| Compound | Symmetry | Theory | Reflectivity below the band gap |
|---|---|---|---|
| RaNiCo3O8 | R-3m | ML-r2SCAN+U and HSE06 | 0.179 |
| Y2WO6 | P42/mnm | ML-HSE06 | 0.118 |
| hexagonal CaY₂Th₂Se₈ | P6₃mc | ML-HSE06 | 0.180 |
| Sr2MnWO6 | Fm-3m | ML-PBEsol+U | 0.143 |